aurivilliusite (Hg2OI)
functional: ML-r2SCAN meta-GGA
predicted band gap: 1.41 eV